Estimates, from a fitted model

# ML-estimated ΔH_f [eV/atom]; ML-estimated thermal conductivity [W/(m K)]; ML-estimated polycrystalline shear modulus [gigapascals]; ML-estimated mean atomic volume [Å³/atom]; ML-estimated bulk modulus B [GPa]
TeSO6, -1.17 7.3 36.6 12.9 37.6
NiCuO2, -1.05 11 61 9.9 148
CdRb4I6, -1.48 0.44 5.5 45 10.9
Zn2TeO5, -1.53 3.8 54 11.5 135
Nb2Te (space group P4/nmm), -0.34 7.8 41.4 21 83
Mn2S3, -0.80 2.6 32.9 18.5 58
GaCs3N2, -0.26 1.1 9.4 28 24.2
TiSn3O8, -2.27 18 102 11.5 199
SnBiF7, -2.46 1.2 20.3 15.0 27.1
K2O3, -1.09 1.7 11.8 17.9 30.9
K6CaO7Se, -1.87 1.2 19.7 18.1 41.6
Li3Bi2, -0.49 11 15.0 22 30.5
HoBrSe, -2.14 2.3 15.7 30 26.2
Bi3Ba5 (space group P63/mcm, no. 193), -1.05 0.8 15.0 44 28.3
YPF6, -3.42 2.0 10.4 16.2 23.2
Bi3Tm, -0.46 17 15.5 29 55
TmBe13, -0.18 54 125 9.4 122
Zn2S3O8, -1.50 1.9 19.5 13.5 36.1
ZnCsN, -0.17 3.0 20.7 23 37.1
Li16.42Si3.95Sb0.05, -0.25 2.1 20.9 16.0 27.9
Ca2Gd5H2ClO10, -3.26 1.5 50 13.8 106
ReBr4, -0.47 1.3 7.8 29 13.4
NI, 0.57 2.6 6.3 28 10.0
CSN, 0.50 4.5 5.7 17.9 8.4
SnF3, -2.49 1.8 16.0 16.6 36.7
Ag3BiS3 (space group P212121), -0.21 0.27 9.4 22 31.9